Fm-3m SrCl2(111) on C2/m Ga2O3(100) by ML-r²SCAN+rVV10 (remark: this method failed a lab check) → work of separation 0.29 J/m2
tetragonal Sn₂BaGe₂ (I4/mmm) by ML-DFT-PBEsol → heat of formation -0.33 eV/atom
cubic Ce₃HfO (Pm3̄m), (100) surface plane by an ML model of the study of adsorption in HSE06+D4 (starting from r²SCAN's structures) → ΔE_H* (HSE06+D4) -0.96 eV
hexagonal ordered Ba₀.₅Sr₀.₅VO₃F (P6̄2m) by ML-DFT-HSE06 → predicted band gap 4.96 eV
orthorhombic Ta₃N₅(001)/4H SiC(101̄0) heterojunction, lattice match 3 by ML-r²SCAN+rVV10 with HSE06 band edges → valence band discontinuity ΔE_v (positive if higher in the film) -0.56 eV
tetragonal Al₄IrRh₅ (P4/mmm) by ML-DFT-r2SCAN → predicted band gap 0.00 eV
monoclinic ZnNa₃P₃ (P2₁) by ML-r²SCAN+rVV10 → valence-band hole effective mass 0.94 mₑ
amorphous Ti35Sc34Al31 oxide by ML-r²SCAN with HSE06's shift (remark: a learned potential made the glass; this method failed a lab check) → predicted Tauc gap 4.39 eV
CuAu(101) in contact with YOF(0001) (rhombohedral oxyfluoride structure) by ML-r²SCAN+rVV10 with HSE06 band edges → φ_Bn 3.59 eV
amorphous SiO₂/HfO₂ with a mixed-oxide dipole layer (50% Nb, 50% Rb) by ML-DFT-r2SCAN (remark: a learned potential made the glass; this method failed a lab check; the HfO2 is largely crystalline) → threshold-voltage change (ΔV_TH) -1.202 V
hexagonal AuYSi (P6̄m2) by ML-DFT-r2SCAN → predicted band gap 0.00 eV
1L HfSe₂ on a TaN(100) electrode by ML-r²SCAN+rVV10 → ideal work of separation (unrelaxed) 1.52 J/m2
film of Au₃Zn on AlAs(001) by ML-DFT-r2SCAN → areal energy density of the interface 0.50 J/m2
amorphous Ta0.6Al0.4O2.1 on In2AsP by ML-r²SCAN with hybrid band edges (remark: a learned potential made the glass; this method failed a lab check) → conduction band discontinuity ΔE_c (positive if higher in the insulator) 2.65 eV
orthorhombic SnAu₅Sr₆ (P2₁2₁2₁) by ML-DFT-r2SCAN → electrical resistivity at 300 K 83 μΩ-cm
orthorhombic NiYCaF₇ (Pca2₁), (110) surface plane by ML-r²SCAN+U → valence band maximum below the vacuum level 7.44 eV
orthorhombic NaBeB₃Pb₉O₁₈ (Pna2₁) by ML-DFT-r2SCAN → average electron effective mass 1.02 mₑ
rhombohedral In₄Pt₂NiBa (R3̄m) by ML-DFT-r2SCAN → predicted band gap 0.00 eV
film of LaIr₅ on InGaAs₂(110) by ML-r²SCAN with HSE06 band edges (remark: this method failed a lab check) → φ_Bn -0.14 eV
amorphous Sn–Si–S (7 at.% Sn, 16 at.% Si and 77 at.% S) by ML-r²SCAN+D3 (remark: a learned potential made the glass) → predicted bandgap without tail states 2.12 eV
RuAl15Bi8As8 (C2) by ML-r²SCAN+rVV10 → shear modulus 28.0 GPa
hexagonal Ga₃RuFe₂ (P6₃/mmc) by ML-DFT-r2SCAN → plasma frequency ω_p 3.05 eV
amorphous Al62Mg38 oxide by ML-r²SCAN with HSE06's shift (remark: a learned potential made the glass; this method failed a lab check) → predicted Tauc gap 4.98 eV
amorphous Mg50Al25Si25 oxide by ML-DFT-r2SCAN (remark: a learned potential made the glass) → ε_s 8.1
film of ErAu₂ on 6H-SiC(0001) by ML-r²SCAN with HSE06 band edges (remark: this method failed a lab check; 4f levels left out) → φ_Bn 1.24 eV
Cs2(OH)Br (P21/m) by ML-r²SCAN+U, with HSE06's ε∞ → static k value 6.9
O in Ru at 750 K by ML-DFT-r2SCAN → GB segregation free energy -1.43 eV
orthorhombic NiCoMnW (Amm2) by ML-DFT-r2SCAN → plasma frequency ω_p 2.95 eV
monoclinic MgCu₈Sr₇O₁₆ (Cm) by ML-PBEsol+U → static k value 16.3
triclinic Ga₂ThC₅N₁₀ (P1̄) by ML-DFT-r2SCAN → valence-band hole effective mass 2.96 mₑ
MgF2 (P42/mnm), Li on Mg's site by ML-r²SCAN with HSE06 band edges (remark: further charges may be stable) → acceptor level (0/-1) above E_v 2.75 eV
CdCl₂ in bilayer form by ML-r²SCAN+rVV10 (remark: this method failed a lab check) → work of separation 0.181 J/m2